Machine-learning estimates, not calculations

The Ca$_{\mathrm{Hf}}$–Li$_{\mathrm{Hf}}$ center in monoclinic hafnium oxide in P2$_1$/c, no. 14 was studied in surrogate HSE06, where its binding energy for neutral pair from neutral constituents (positive means attraction) equals 1.25 eV. The V$_{\mathrm{Si}}$–Cu$_{\mathrm{i}}$ center in 3C-silicon carbide in F$\bar{4}$3m, no. 216 was studied in surrogate HSE06, where its binding energy for V$_{\mathrm{Si}}^{-}$ + Cu$_{\mathrm{i}}^{+}$ + e⁻ ⇌ (V$_{\mathrm{Si}}$-Cu$_{\mathrm{i}}$)$^{-}$ (positive means attraction) equals 3.4 eV. Vanadium (V, which isn't a vacancy) on Si's site next to interstitial Si in diamond cubic Si in Fd-3m was studied in surrogate HSE06, where its binding energy for E$_F$ at the VBM (positive means attraction) equals 0.92 eV. The Ca$_{\mathrm{Al}}$–Sc$_{\mathrm{Al}}$ center in sapphire (alumina) was studied in surrogate HSE06, where its binding energy for Ca$_{\mathrm{Al}}^{-}$ + Sc$_{\mathrm{Al}}^{0}$ ⇌ (Ca$_{\mathrm{Al}}$-Sc$_{\mathrm{Al}}$)$^{-}$ (positive means attraction) equals 0.12 eV. Within ML-HSE06, the Al$_{\mathrm{Si}}$–Fe$_{\mathrm{Si}}$ center in alpha-quartz silica in P3$_2$21, no. 154 is found to have a binding energy for E$_F$ at the CBM (positive means attraction) of -1.15 eV. Within ML-HSE06, the Mg$_{\mathrm{Zn}}$–Cr$_{\mathrm{i}}$ center in zinc oxide is found to have a binding energy for neutral pair from neutral constituents (positive means attraction) of 0 eV. Within surrogate HSE06, the Ba$_{\mathrm{Al}}$–Ca$_{\mathrm{Al}}$ center in aluminum nitride is found to have a binding energy for Ba$_{\mathrm{Al}}^{+}$ + Ca$_{\mathrm{Al}}^{+}$ ⇌ (Ba$_{\mathrm{Al}}$-Ca$_{\mathrm{Al}}$)$^{2+}$ (positive means attraction) of 0.55 eV.